These calculated values have been blurred a little, so none is exact

According to approximate HSE06, a Li atom at an interstitial site in monoclinic HfO2 (remark: some electrons of Li_i(-1) may be the host's own) has a ε(+1/-1) measured down from the conduction band edge of 0.46 eV.

According to approximate HSE06, an empty La lattice site adjacent to F occupying one O site in rhombohedral LaAlO3 has a transition level below conduction band (-1/-2) of 4.6 eV.